Estimates, from a fitted model

compound | ML-estimated bulk modulus K [GPa]
fluorine is 4.0
CeSn$_{6}$ is 56
K$_{1.7}$Rb$_{0.3}$MgC$_{2}$O$_{6}$ is 53
CsMnO$_{2}$ is 50
K6Zn3Cd3S2O15 is 56
C0.4Se0.6 is 14
Al$_{0.8}$Cd$_{0.2}$Ni$_{3}$ is 170
TaMg3 is 65
Dy6GeO11 is 160
Au$_{4}$In$_{6}$Tl is 72
Zr$_{1.86}$CuSe$_{2}$S$_{2}$ is 80
FeGeSb is 100
Fe(MnB)2 is 210
Ti(NiO2)2 is 180
Ni$_{3}$Rb$_{2}$Se$_{4}$ is 24
Br$_{6}$HgK$_{4}$ [R-3c, no. 167] is 14